Properties predicted by machine learning for materials that may not exist:

ML-HSE06+SOC run on Mg0.75Zn0.25S/Ga0.5625In0.4375P heterostructure grown on Zn0.6875Cd0.3125S(001) (remark: this method failed a lab check) finished: electron barrier from the first layer into the second layer = -0.22 eV
ML-r2SCAN meta-GGA run on V3Mg2BiO12 (space group C2/c, No. 15), neutral Bi monovacancy, Bi-rich finished: E_form = 8.19 eV
ML-r2SCAN meta-GGA run on Sn2Cu (space group I4/mcm, No. 140), Cu/Sn site exchange, charge: 0 finished: total energy change on exchanging the positions of two nearby atoms = 1.16 eV
ML-r²SCAN+rVV10 with HSE06 band edges run on TiN(001) deposited on LaScO3(001) (orthorhombic perovskite type) finished: n-SBH = 1.67 eV
ML-r²SCAN+rVV10 run on Fm-3m LiF(100) on I-42m Cu2CdSiTe4(001) (remark: this method failed a lab check) finished: work of separation per unit area = 0.25 J/m2
ML-HSE06+SOC run on Al0.25Ga0.75As/Hg0.3125Cd0.6875S on In0.082Ga0.918As(001) (remark: this method failed a lab check) finished: electron barrier from the first layer into the second layer = -1.05 eV
ML-r²SCAN+U run on SrCo2O3 (space group P-1, No. 2), evaluated at temperature T = 300 K finished: phonon thermal conductivity of the isotopically pure crystal = 2.94 W/(m K)
an ML model of the study of adsorption in HSE06+D4 (starting from r²SCAN+rVV10's structures) run on PtPd (space group P63/mmc), (11-23) surface finished: H adsorption energy (HSE06+D4) = -0.80 eV